All values below are estimates from a machine-learned model of what the named method would give, not calculations or measurements. Some random noise has been added.

The interfacial work of separation (both surfaces relaxed, impurity retained by the one that binds it more strongly) obtained with ML-DFT (r2SCAN) for an overlayer of TiN(001) on TaN(001) (rock salt structure) with oxygen at 0.56 monolayer coverage at the buried interface (remark: not checked against measurements) is 0.9 J/m².
For an extra molybdenum atom between lattice sites at the Pb/Si(111) interface (remark: an idealized interface), we find the ML-DFT (r2SCAN) segregation energy (final minus initial energy as the dopant leaves the semiconductor interior for the best interface site) to be -0.4 eV.
Using ML-hybrid DFT (HSE06), we find that the binding energy (positive if they attract) (between neutral defects) for interstitial B complexed with a Sc-on-Hf substitution in monoclinic HfO2 is 5.68 eV.
With the ML-hybrid DFT (HSE06) functional, the pair binding energy (isolated defects minus complex) for neutral pair from neutral constituents for Hf on Ge's site next to interstitial S in zinc-blende SiGe (F-43m, an ordered alloy) works out to about 2.2 eV.
According to ML-hybrid DFT (HSE06), the attachment energy (one extra neutral interstitial joining a neutral cluster, positive if bound) for a single As4V defect in diamond-cubic Ge with molybdenum at an interstitial site attached equals about 1.97 eV.
Within the ML-DFT (r2SCAN) approximation, the bulk-to-interface transfer energy (dopant energy at the best interface site minus that in the semiconductor) for the oxygen interstitial at the plane of contact between Nb₄N₅ (relaxed from COD 1539323) and Si(100) (remark: an idealized interface) takes the value -0.4 eV.
Based on ML-hybrid DFT (HSE06), the binding energy (positive if they attract) (between neutral defects) for the (Ta_Ga–Ti_In) defect complex in CuAu-I ordered InGaAs2 (P-4m2, atomically ordered alloy) is estimated at 0.71 eV.
The binding energy (positive if they attract) (between neutral defects) obtained with ML-hybrid DFT (HSE06) for rhenium substituting for aluminum neighboring phosphorus substituting for arsenic in zinc-blende AlAs is 0.8 eV.
The ML-DFT (r2SCAN) functional places the work of separation after relaxation for an overlayer of Sr(111) on N-ended Ta₂N(-12-11) (ε-Fe2N structure) with 11.8 nitrogen atoms per square nanometre at the buried interface (remark: not checked against measurements) at 2.2 J/m².
Our ML-DFT (r2SCAN) estimate of the interfacial dopant segregation energy for a substitutional beryllium atom at the interface of Si(100) with an overlayer of LaGe (remark: an idealized interface) is -1.7 eV.
ML-r2SCAN+rVV10 | In(101) on CoSi₂(110) (fluorite structure) with 5.0 atoms of hydrogen per square nanometre trapped beneath the film (remark: this method has passed no lab check, and failed one on pairs that react) | impurity-modified work of separation | about 1.3 J/m²
Using ML-DFT (r2SCAN), we find that the segregation energy (dopant energy at the best interface site minus that inside the semiconductor) for a substitutional antimony atom at the interface between ScRh₃ and Si(100) (remark: an idealized interface) is -0.5 eV.
With ML-hybrid DFT (HSE06), the E_bind (> 0 is attractive) for neutral defects for W in an interstitial position complexed with B in an interstitial position (W_i–B_i) in zinc-blende SiGe (compositionally ordered alloy) is 1.39 eV.
As for the Ba(110)-on-N-ended Ti₃AlN(001) (antiperovskite structure) interface carrying oxygen at a dose of 3.7e14 cm^-2 (remark: this method has passed no lab check, and failed one on pairs that react), the relaxed film-substrate work of separation with ML-r2SCAN+rVV10 comes out at 1.31 J/m².
The predicted binding energy (neutral defects, positive means attraction) for the La–Zn complex (La(Ge)–Zn(i)) in diamond-cubic germanium (Fd-3m), using ML-hybrid DFT (HSE06), is 1.91 eV.
With exchange and correlation described by ML-hybrid DFT (HSE06), the incremental interstitial binding energy for one palladium atom in an interstitial position held at the Be4V cluster in diamond-cubic Ge (Fd-3m) (remark: all defects neutral) is about 2.5 eV.
